Machine-learning estimates, not calculations

Crystal; Theory; W_sep [J m⁻²]
YGa2(10-11) grown on HoTl(110); surrogate r2SCAN+rVV10; 1.9